Approximate values: calculated results with some random noise added.

Q: What is the approximate r2SCAN+rVV10 with HSE06 band edges n-type Schottky barrier for a tetragonal W5Si3(110)/hexagonal BN(0001) stack (remark: this method failed a lab check: a barrier's change between two metals on one substrate)? A: 3.05 eV.
The approximate HSE06 value of the E(-/3-) - E_VBM for F on O's site next to a vacancy of Hf in monoclinic HfO2 (P21/c) (remark: the host may rearrange around F_O–v_Hf(-1)) is about 2.44 eV.
Here the impurity segregation energy (interface minus bulk AlN) for Sc replacing Al or Ga at the interface of AlN grown on GaN(0001) (2.85 x 10^14 cm^-2) is given by approximate r2SCAN as 0.00 eV.
Going by approximate r2SCAN (VASP, relaxed, k points: 4), the change in electron Schottky barrier height for the Si/amorphous Ti0.50Si0.50 interface (sample 7) with Ga in place of Si at site 2 of layer 2 (neighboring atoms: 1 Ti and 4 Si) should be about 0.08 eV.
